Task: estimate the ML-r2SCAN meta-GGA result for Ca2 Pd3 Pt12 Sr4 Zn9 [P4/mmm].
Answer: resistivity–mean free path product along the best axis 20.3 ×10⁻¹⁶ Ω m²

Task: estimate the ML-r2SCAN meta-GGA result for Co1 Ga1 Sc1 [P-62m].
Answer: resistivity–mean free path product along the best axis 16.5 ×10⁻¹⁶ Ω m²

Q: What does ML-r2SCAN meta-GGA give for Co3 Fe7 Ga7 Y2 [Cm]?
A: The resistivity–mean free path product along the best axis is 19.2 ×10⁻¹⁶ Ω m².

Q: What does ML-r2SCAN+rVV10 give for Cu1 Ir1 S4 [P-1]?
A: The resistivity–mean free path product along the best axis is 98 ×10⁻¹⁶ Ω m².

Q: What does ML-r2SCAN meta-GGA give for Sc4TaPt5 [P4/mmm]?
A: The resistivity–mean free path product along the best axis is 8.0 ×10⁻¹⁶ Ω m².

Q: What does ML-r2SCAN meta-GGA give for Nb2 Si2 Y1 [P4/mbm]?
A: The resistivity–mean free path product along the best axis is 17.7 ×10⁻¹⁶ Ω m².

Task: estimate the ML-r2SCAN meta-GGA result for Ag1 W2 [P-3m1].
Answer: resistivity–mean free path product along the best axis 9.9 ×10⁻¹⁶ Ω m²

Task: estimate the ML-r2SCAN meta-GGA result for Ca2 O3 Zr1 [Immm].
Answer: resistivity–mean free path product along the best axis 19.0 ×10⁻¹⁶ Ω m²

Task: estimate the ML-r2SCAN meta-GGA result for Mg1 Pd1 Rh3 [I4mm].
Answer: resistivity–mean free path product along the best axis 7.7 ×10⁻¹⁶ Ω m²

Task: estimate the ML-r2SCAN meta-GGA result for Nb1 Pd4 V1 [C2/m].
Answer: resistivity–mean free path product along the best axis 13.9 ×10⁻¹⁶ Ω m²

Task: estimate the ML-r2SCAN meta-GGA result for B2 Pd1 Rh2 [I4/mmm].
Answer: resistivity–mean free path product along the best axis 8.4 ×10⁻¹⁶ Ω m²

Q: What does ML-r2SCAN meta-GGA give for Ca2 Hg1 Pd4 Se3 [Cmcm]?
A: The resistivity–mean free path product along the best axis is 22.3 ×10⁻¹⁶ Ω m².

Q: What does ML-r2SCAN meta-GGA give for Mg2 Pd12 Si2 Zn5 Zr2 [P2]?
A: The resistivity–mean free path product along the best axis is 12.9 ×10⁻¹⁶ Ω m².

Q: What does ML-r2SCAN meta-GGA give for MoPdP2 [Pnma]?
A: The resistivity–mean free path product along the best axis is 21.7 ×10⁻¹⁶ Ω m².

Task: estimate the ML-r2SCAN meta-GGA result for La2 Mg7 [P-31m].
Answer: resistivity–mean free path product along the best axis 22.0 ×10⁻¹⁶ Ω m²

Task: estimate the ML-r2SCAN meta-GGA result for B4 Ca1 Co1 [Pbca].
Answer: resistivity–mean free path product along the best axis 48.1 ×10⁻¹⁶ Ω m²